Estimates, from a fitted model

Columns: ML-estimated thermal conductivity [W/mK]; ML-estimated melting point [K]; ML-estimated volume per atom [Å³ per atom]
In6CoSb2 18.2 676 24
Al0.1Ga0.9N 32.0 2146 11.4
Ni5Si3 20.7 1448 11.3
ScAlB2O6 15.0 1696 8.9
Nd3Er5O12 3.15 2447 14.8
SnFeS2 2.19 1095 20
Ba3Mg17SiSn9 1.95 1140 27
Ca3Sn2As4 2.17 1388 26
AlAgW2SeS5 2.61 1348 19.9
Ga2S3CdSe 2.08 1332 23
Cd0.82Zn0.18Te 2.35 1288 32
Zr0.97Sc0.03O1.9709 5.9 2702 11.4
TbScSe3 1.24 1716 24
LiSc0.9Cr0.1F4 3.82 1203 11.9
KBiOF2 [Cmcm] 1.09 944 17.5
Ba0.04SrCa1.96Fe6As6 2.37 1497 18.1